# Properties predicted by machine learning for known or invented materials (not simulated directly)

formula; symmetry; theory; resistivity ρ at 300 K [μΩ·cm]
cubic AuV3; #223; ML-r2SCAN meta-GGA; 125